Estimated by a model fitted to DFT

ML-estimated HSE gives the beryllium–chlorine complex (Be<sub>i</sub>–Cl<sub>i</sub>) in Ge a binding energy of the complex ((Be<sub>i</sub>-Cl<sub>i</sub>)<sup>+1</sup> formed from Be<sub>i</sub><sup>0</sup> + Cl<sub>i</sub><sup>+1</sup>, isolated defects minus complex) of 1.14 eV.
surrogate HSE predicts that the carbon–sodium complex (C<sub>i</sub>–Na<sub>i</sub>) in cubic Sc<sub>2</sub>O<sub>3</sub> has a binding energy of the complex ((C<sub>i</sub>-Na<sub>i</sub>)<sup>+1</sup> formed from C<sub>i</sub><sup>0</sup> + Na<sub>i</sub><sup>+1</sup>, isolated defects minus complex) of 0.34 eV.